Sc4CrGa12 in Im-3m | ML-r2SCAN meta-GGA | formation energy: -0.46 eV per atom
BaTeO3 (barium tellurite) in P21/c, #14, Al replacing Ba (Al_Ba) | ML-r2SCAN with HSE06 band edges (remark: further charges may be stable) | acceptor ionization energy (0/1-): 3.32 eV